## AlSc (No. 11), interchange of one Al atom and one Sc atom, charge: 0
ML-r²SCAN results
formation energy of a pair of neighbouring anti-site defects: 1.85 eV

## SrTi0.5Zr0.5O3/Ba0.5Ca0.5Zr0.25Hf0.75O3 heterojunction on LaGaO3(001)
an ML model of a dielectric-dependent hybrid + spin-orbit coupling results
remark: this method failed a lab check
VBM of the first layer relative to the second layer: 0.23 eV